ML estimates for materials that may not exist (not calculations):

* Cs2SnBr6 (cesium hexabromostannate) in Fm-3m, #225: ML-r²SCAN+D4 shear modulus 7 GPa
* ordered Au3In0.5Ga0.5 in P4/mmm, #123: ML-r2SCAN shear modulus 13 GPa
* Nb2MnSi2 in C2/m, #12: ML-r2SCAN shear modulus 111 GPa
* La13Si15Pd3Ru2 in R-3m: ML-r2SCAN shear modulus 45 GPa